These calculated values have been blurred a little, so none is exact.

Within the approximate HSE06 + spin-orbit coupling approximation, the valence band discontinuity ΔE_v (positive if higher in In₀.₁₈₇₅Ga₀.₈₁₂₅Sb) for In0.1875Ga0.8125Sb/In0.6875Al0.3125Sb on In0.1875Ga0.8125Sb(001) takes the value about -0.2 eV.
The W_ad (unrelaxed) that approximate r²SCAN+rVV10 assigns to monolayer WS₂/TiTe₂ is 0.69 J/m².
The entry for the Ir(Ga) alloy at 400 K records the approximate r2SCAN segregation free energy at grain boundaries (ΔF_seg) as -0.60 eV.
Approximate r2SCAN | a (10-12) grain boundary in Ru with O in hole 3 | segregation energy per point defect | about -0.60 eV
At the approximate r²SCAN+rVV10 with HSE06 band edges level, the conduction band discontinuity ΔE_c (positive if higher in Ba₃P₂O₈) for R-3m Ba3P2O8(0001) on P41212 SiO2(101) is 3.49 eV.
The transition level ε(-2/-1) measured from the VBM for the V_Ge–Liᵢ center in germanium (remark: the atom fills the vacancy), according to approximate HSE06, is 0.33 eV.
Checked the approximate HSE06 + spin-orbit coupling conduction band discontinuity ΔE_c (positive if higher in Si₀.₁₈₇₅Ge₀.₈₁₂₅) for Ge/Si₁₋ₓGeₓ (x = 0.8125) on a (110) Ge substrate and got 0.12 eV.
The value we adopt for the approximate HSE06 pair binding energy (positive means attraction) for neutral defects of the N_As–Sn_Ga center in gallium arsenide is 0.06 eV.
The predicted energy barrier for migration along [1 1̄ 1] for interstitial Na diffusion in YAG (Ia3̄d, garnet, 1+ charge state), using approximate HSE06, is 0.66 eV.
For boron substituted for aluminum or indium at the interface between In₀.₅Al₀.₅As and the InP(001) substrate (0.72×10¹⁴ per cm²), we find the approximate r2SCAN shift in band alignment of In₀.₅Al₀.₅As with respect to InP to be about 0.00 eV.
According to approximate HSE06 + spin-orbit coupling, the conduction band discontinuity ΔE_c (positive if higher in Al₀.₇₅Ga₀.₂₅As) for Al0.3125Ga0.6875As0.875Sb0.125/Al0.75Ga0.25As on Al0.75Ga0.25As(001) equals about 0.30 eV.
Turning to the Al₀.₂₅Ga₀.₇₅N/GaN(0001) interface, the approximate r2SCAN conduction band discontinuity ΔE_c (positive if higher in Al₀.₂₅Ga₀.₇₅N) amounts to 0.3 eV.
